# Estimates from a network trained on simulations for known or invented materials (not first-principles results)

We ran ML-r²SCAN with hybrid band edges on amorphous Y0.6La0.4O1.5 on 4H-SiC (remark: a learned potential made the glass; this method failed a lab check) and found that its electron barrier is -0.03 eV.
When the 4H-SiC/a-Al0.5Mg0.5O0.76N0.33 interface is calculated with ML-r²SCAN with hybrid band edges (remark: a learned potential made the glass; this method failed a lab check), the electron barrier is 0.02 eV.
When the GaN/a-Mg2Nd2O5 interface is calculated with ML-r²SCAN with hybrid band edges (remark: a learned potential made the glass; this method failed a lab check; 4f levels left out), the electron barrier is 1.28 eV.
We ran ML-r²SCAN with hybrid band edges on the GaN/a-Sc0.6Zr0.4O1.7 interface (remark: a learned potential made the glass; this method failed a lab check) and found that its electron barrier is 1.56 eV.
We ran ML-r²SCAN with hybrid band edges on amorphous Ga0.8Y0.2O1.5 on GaN (remark: a learned potential made the glass; this method failed a lab check) and found that its electron barrier is 0.61 eV.
We ran ML-r²SCAN with hybrid band edges on the 4H-SiC/a-Hf0.9Ga0.1O1.95 interface (remark: a learned potential made the glass; this method failed a lab check) and found that its electron barrier is 0.83 eV.
We ran ML-r²SCAN with hybrid band edges on the 1L MoS2/a-Ga0.9Sc0.1O0.91N0.39 interface (remark: a learned potential made the glass; this method failed a lab check) and found that its electron barrier is 0.47 eV.
When the 1L WSe2/a-Ta0.7Mg0.3O2.05 interface is calculated with ML-r²SCAN with hybrid band edges (remark: a learned potential made the glass; this method failed a lab check), the electron barrier is 0.86 eV.
We ran ML-r²SCAN with hybrid band edges on the GaN/a-Ca0.6Hf0.4O1.4 interface (remark: a learned potential made the glass; this method failed a lab check) and found that its electron barrier is 1.63 eV.
We ran ML-r²SCAN with hybrid band edges on the 4H-SiC/a-LaNdO3 interface (remark: a learned potential made the glass; this method failed a lab check; 4f levels left out) and found that its electron barrier is -0.09 eV.
We ran ML-r²SCAN with hybrid band edges on the InP/a-Sr0.6Ti0.4O1.4 interface (remark: a learned potential made the glass; this method failed a lab check) and found that its electron barrier is 2.47 eV.
When the 1L MoSe2/a-Ti0.9Sc0.1O1.95 interface is calculated with ML-r²SCAN with hybrid band edges (remark: a learned potential made the glass; this method failed a lab check), the electron barrier is 0.11 eV.
When amorphous Ga0.5Si0.5O1.27N0.32 on Ge is calculated with ML-r²SCAN with hybrid band edges (remark: a learned potential made the glass; this method failed a lab check), the electron barrier is 1.94 eV.
When the GaAs/a-Si0.6Ge0.4O2 interface is calculated with ML-r²SCAN with hybrid band edges (remark: a learned potential made the glass; this method failed a lab check), the electron barrier is 2.47 eV.
We ran ML-r²SCAN with hybrid band edges on the 1L WS2/a-SnO1.71N0.19 interface (remark: a learned potential made the glass; this method failed a lab check) and found that its electron barrier is -1.52 eV.
We ran ML-r²SCAN with hybrid band edges on the 1L MoTe2/a-Si0.9Hf0.1Se2 interface (remark: a learned potential made the glass; this method failed a lab check) and found that its electron barrier is 1.07 eV.
We ran ML-r²SCAN with hybrid band edges on the 4H-SiC/a-Zn0.6Y0.4O1.2 interface (remark: a learned potential made the glass; this method failed a lab check) and found that its electron barrier is -1.13 eV.
We ran ML-r²SCAN with hybrid band edges on the 4H-SiC/a-Hf0.9Ga0.1O1.19N0.51 interface (remark: a learned potential made the glass; this method failed a lab check) and found that its electron barrier is 0.18 eV.
When the GaN/a-B0.9Si0.1O1.13N0.28 interface is calculated with ML-r²SCAN with hybrid band edges (remark: a learned potential made the glass; this method failed a lab check), the electron barrier is 4.37 eV.
We ran ML-r²SCAN with hybrid band edges on the InAs/a-HfBeO3 interface (remark: a learned potential made the glass; this method failed a lab check) and found that its electron barrier is 3.78 eV.
We ran ML-r²SCAN with hybrid band edges on the GaN/a-La0.6Sc0.4O1.5 interface (remark: a learned potential made the glass; this method failed a lab check) and found that its electron barrier is 1.73 eV.
When the GaN/a-Ge0.6Ba0.4O1.6 interface is calculated with ML-r²SCAN with hybrid band edges (remark: a learned potential made the glass; this method failed a lab check), the electron barrier is 1.29 eV.
When the Si/a-Nb0.7Si0.3O1.71N0.43 interface is calculated with ML-r²SCAN with hybrid band edges (remark: a learned potential made the glass; this method failed a lab check), the electron barrier is 0.19 eV.
When the GaN/a-Ba2Y2O5 interface is calculated with ML-r²SCAN with hybrid band edges (remark: a learned potential made the glass; this method failed a lab check), the electron barrier is 1.23 eV.
When the 1L MoS2/a-Al0.6Nb0.4O1.9 interface is calculated with ML-r²SCAN with hybrid band edges (remark: a learned potential made the glass; this method failed a lab check), the electron barrier is 1.14 eV.
When the GaN/a-Sc0.5Si0.5O0.39N0.91 interface is calculated with ML-r²SCAN with hybrid band edges (remark: a learned potential made the glass; this method failed a lab check), the electron barrier is 1.49 eV.
When the Si/a-La0.5Sn0.5O1.07N0.46 interface is calculated with ML-r²SCAN with hybrid band edges (remark: a learned potential made the glass; this method failed a lab check), the electron barrier is 0.21 eV.
When the GaN/a-Nb0.5Zr0.5O1.37N0.59 interface is calculated with ML-r²SCAN with hybrid band edges (remark: a learned potential made the glass; this method failed a lab check), the electron barrier is 0.18 eV.
We ran ML-r²SCAN with hybrid band edges on amorphous Sc2Hf2O7 on 4H-SiC (remark: a learned potential made the glass; this method failed a lab check) and found that its electron barrier is 0.73 eV.
We ran ML-r²SCAN with hybrid band edges on the GaN/a-RuO2 interface (remark: a learned potential made the glass; this method failed a lab check) and found that its electron barrier is 0.30 eV.
When the 1L WS2/a-Ga0.6Zr0.4O1.7 interface is calculated with ML-r²SCAN with hybrid band edges (remark: a learned potential made the glass; this method failed a lab check), the electron barrier is 0.79 eV.
We ran ML-r²SCAN with hybrid band edges on amorphous Ga0.6Ti0.4O1.7 on monolayer MoS2 (remark: a learned potential made the glass; this method failed a lab check) and found that its electron barrier is 1.02 eV.